Machine-learning estimates, not calculations

With ML-r2SCAN+rVV10, we obtain for Pm-3m ErMg (111)/P6_3/mmc molybdenum ditelluride (0001) (remark: this method failed a lab check: work of separation) an interface separation energy of 1.62 J m⁻².
With ML-r2SCAN+rVV10, we obtain for P6_3/mmc ruthenium (10-10)/C2/c yttrium niobate (010) (remark: this method failed a lab check: work of separation) an interface separation energy of 1.16 J m⁻².
With ML-r2SCAN+rVV10, we obtain for Fm-3m PtIn2 (111)/Fm-3m strontium fluoride (111) (remark: this method failed a lab check: work of separation) an interface separation energy of 0.36 J m⁻².
With ML-r2SCAN+rVV10, we obtain for I-42d SiO2(101) on P21/m TiS3(001) an interface separation energy of 0.64 J m⁻².
With ML-r2SCAN+rVV10, we obtain for I4_1md niobium arsenide (103)/Pnma SrCaSi (100) (remark: this method failed a lab check: work of separation) an interface separation energy of 1.14 J m⁻².
With ML-r2SCAN+rVV10, we obtain for Im-3m chromium (110)/P6_3/mmc chromium antimonide (0001) an interface separation energy of 3.08 J m⁻².
Calculations on a palladium (001) coating on Ta-terminated tungsten carbide-type tantalum nitride (10−11) with ML-r2SCAN+rVV10 (remark: this method has passed no lab check, and failed one on pairs that react) yield a work of interfacial separation per unit area of 5.15 J m⁻².
With ML-r2SCAN+rVV10, we obtain for Pnma palladium monogermanide (011)/P6_3/m Nb3Se4 (11-20) an interface separation energy of 1.01 J m⁻².
With ML-r2SCAN+rVV10, we obtain for R-3m diyttrium carbide (0001)/I-42d cadmium germanium arsenide (100) (remark: this method failed a lab check: work of separation) an interface separation energy of 2.4 J m⁻².
With ML-r2SCAN+rVV10, we obtain for I4/m Ti5Se4 (110)/P6_3/mmc titanium monoselenide (10-10) an interface separation energy of 1.06 J m⁻².
Calculations on P2_13 rhodium silicide (110)/Pnma La2TiO5 (100) with ML-r2SCAN+rVV10 (remark: this method failed a lab check: work of separation) yield an interface separation energy of 1.61 J m⁻².
Calculations on Pnma Ru4Si3(010) on P-3m1 Cs2PtC2(10-10) with ML-r2SCAN+rVV10 (remark: this method failed a lab check: work of separation) yield an interface separation energy of 0.78 J m⁻².